Q: What does ML-r2SCAN+rVV10 give for hafnium aluminum oxynitride glass (Al/(Hf+Al) = 0.4, N/(N+O) = 0.16) (remark: a learned potential made the glass)?
A: The density is 7.6 g/cm³.

Task: estimate the ML-r2SCAN+rVV10 result for Bi₂Ba₅OTe (P4/mmm) (at 300 K).
Answer: isotope-pure lattice thermal conductivity (LTC) 1.1 W/m·K

Task: estimate the ML-r2SCAN+rVV10 result for CdZnTh₂Te₂S₄ (P1) (at 300 K).
Answer: isotope-pure lattice thermal conductivity (LTC) 1.8 W/m·K

Q: What does ML-r2SCAN with HSE06's shift give for Te₀.₄₂Ge₀.₃Si₀.₂₈ glass (remark: a learned potential made the glass; this method failed a lab check)?
A: The predicted Tauc optical gap is 0.7 eV.

Q: What does ML-DD-RSH-CAM with spin-orbit coupling give for MgZnSeS (R3m)?
A: The predicted band gap is 3.7 eV.

Q: What does ML-r2SCAN+D3 give for As₀.₄₃Se₀.₃₂Ge₀.₁₆Te₀.₀₉ glass (remark: a learned potential made the glass)?
A: The predicted band gap (tail states excluded) is 1.4 eV.

Q: What does ML-DFT-HSE06 give for substitutional niobium on the hafnium site in ZrHf₇O₁₆ (P1) (remark: further charges may be stable)?
A: The charge-state transition level (-/0) referenced to the VBM is 4.2 eV.

Task: estimate the ML-r2SCAN+rVV10 result for Mg₃Rb₂SiAs₄ (C222).
Answer: average electron effective mass 0.5 m0